# Output of a DFT surrogate for real and hypothetical materials (not calculations)

At the ML-r2SCAN meta-GGA level, Ba$_2$CuInS$_4$ (space group P2$_1$) (remark: without LO-TO splitting) shows a top zone-centre optical mode of 338 1/cm.